{"compound": "a-HfO2 with a Hf3La overlayer", "method": "ML-r2SCAN", "remark": "a learned potential made the glass; this method failed a lab check", "gate electrode EWF [eV]": 3.32}
{"compound": "CaNiCuZn", "space_group": "R3m, No. 160", "method": "ML-r2SCAN", "shear modulus of elasticity [GPa]": 30.5}
{"compound": "La3Ga5O12", "space_group": "Ia-3d, No. 230", "system": "rubidium in an interstitial position", "method": "an ML model of the study of a defect (r2SCAN, against HSE06's band edges)", "remark": "further charges may be stable", "defect formation energy (DFE) with EF at the center of the band gap, under defect-favoring growth conditions [eV]": 5.91}
{"compound": "CaAg4In", "space_group": "F-43m", "system": "Ca and Ag on each other's sites, charge: 0", "method": "ML-r2SCAN", "energy cost of swapping two nearby atoms [eV]": 1.37}
{"compound": "NaBa3SrSiS4", "space_group": "I-4, No. 82", "method": "ML-r2SCAN+rVV10", "direction-averaged phonon thermal conductivity of the isotopically pure crystal at room temperature from the Boltzmann transport equation with r2SCAN [W m-1 K-1]": 1.99}
{"compound": "KInCl4", "space_group": "C2/m", "method": "ML-r2SCAN+rVV10", "me* [m_e]": 0.69}
{"compound": "Si0.0625Ge0.84375Sn0.09375/Si0.71875Ge0.15625Sn0.125 heterojunction on a (001) Si0.5Ge0.5 substrate", "method": "ML-HSE06 + spin-orbit coupling", "remark": "this method failed a lab check", "VBO (first layer relative to the second layer) [eV]": 0.56}
{"compound": "a-SiO2 with a Cd3Hf overlayer", "method": "ML-r2SCAN", "remark": "a learned potential made the glass", "unrelaxed work of adhesion [J m-2]": 0.29}
{"compound": "a-Si31.8Ta1.3O66.9", "method": "ML-r2SCAN", "remark": "a learned potential made the glass", "ΔEf [eV atom⁻¹]": -2.92}
{"compound": "CaNdAl3O7", "space_group": "R-3m, No. 166", "method": "ML-r2SCAN", "ΔHf [eV atom⁻¹]": -3.36}
{"compound": "a-Si–Y–Sc–O–N (28.8 at.% Si, 4.6 at.% Y, 1.8 at.% Sc, 60.3 at.% O and 4.5 at.% N)", "method": "ML-r2SCAN", "remark": "a learned potential made the glass", "ΔEf [eV atom⁻¹]": -2.89}
{"compound": "GdBa5(010) surface", "space_group": "Cmmm, No. 65", "method": "ML-r2SCAN", "vacuum work function [eV]": 2.42}